Rough figures, taken from calculations and perturbed at random

- La2O3 (P-3m1), S migration by the vacancy mechanism, hexagonal, on O's site, paired with a vacancy of O, charge 0: approximate HSE06 hybrid DFT (remark: At the highest saddle the closed shell isn't the lowest electronic state; In r2SCAN a state with 2 unpaired electrons is lower at the lowest form or the saddle, and no path was calculated in it) migration barrier in the (0 0 1) plane 2.83 eV
- gallium nitride, migration of the Ag interstitial, 1+ charge state: approximate HSE06 hybrid DFT migration barrier in the (0 0 1) plane 0.29 eV
- yttrium fluoride (Pnma, #62), migration of the Au interstitial, orthorhombic, 1- charge state: approximate r2SCAN meta-GGA three-dimensional migration energy 1.04 eV
- germanium dioxide (P3₁21, #152), diffusion of O-site N via O vacancies, α-quartz, 1+ charge state: approximate r2SCAN meta-GGA (remark: r2SCAN's barrier changed by -0.34 eV from the smaller supercell to the larger, so it may not be converged in the cell's size; In r2SCAN a form with the empty site further from the guest, or the host further rearranged, lies up to 1.4 eV below the lowest compact form; The r2SCAN search in 243 sites also met a path whose top is at only about 2.0 eV) three-dimensional migration energy 2.81 eV
- YAG (Ia3̄d, #230), migration of the Cu interstitial, garnet, 1+ charge state: approximate HSE06 hybrid DFT three-dimensional migration energy 0.52 eV
- CoSi2 (Fm-3m), Sn migration by the vacancy mechanism, fluorite-type, on Co's site, paired with a vacancy of Co: approximate r2SCAN meta-GGA (remark: In r2SCAN the search met a form with two or more host atoms on other elements' sites, 1.5 eV under the path's top) three-dimensional migration energy 3.43 eV
- zirconia (P4₂/nmc, #137), migration of the Cl interstitial, tetragonal, 1- charge state: approximate r2SCAN meta-GGA (remark: The r2SCAN search in the smaller supercell gave a path whose top lies 0.7 eV above this path's highest saddle in that same cell; With this defect the whole of the smaller supercell can distort from the tetragonal structure, and fall in r2SCAN by 1.8 eV; The lowest form's or the saddle's largest moves, in the smaller cell and then in HSE06, add up to over 0.8 Å, so HSE06's value is less sure) migration barrier in the (0 0 1) plane 1.7 eV
- hafnium silicate (I4₁/amd, #141), migration of the Ta interstitial, zircon-type, 2+ charge state, unpaired electrons: 1: approximate r2SCAN meta-GGA migration energy barrier along the [0 0 1] direction 0.05 eV
- silicon carbide (P6₃mc, #186), migration of the N interstitial, 4H, neutral charge state, unpaired electrons: 1: approximate r2SCAN meta-GGA migration barrier in the (0 0 1) plane 2.48 eV
- strontium titanate (I4/mcm, #140), migration of the Br interstitial, tetragonal, 1- charge state: approximate HSE06 hybrid DFT (remark: r2SCAN's barrier changed by +0.34 eV from the smaller supercell to the larger, so it may not be converged in the cell's size) three-dimensional migration energy 1.89 eV
- silicon nitride (P6₃/m, #176), migration of the Pt interstitial, β-phase, neutral charge state: approximate HSE06 hybrid DFT migration energy barrier along the [0 0 1] direction 0.7 eV
- alumina (R3̄c, #167), diffusion of Al-site Zr via Al vacancies, corundum, 2- charge state: approximate r2SCAN meta-GGA three-dimensional migration energy 2.47 eV